ML-r²SCAN+rVV10 with HSE06 band edges predicts that an Y substitutional on Ca (YCa) in Ca2MgAs2 (space group Cmc21, orthorhombic) (under the most favorable growth conditions for the defect) (remark: further charges may be stable) has an E_form (EF at midgap) of 0.15 eV.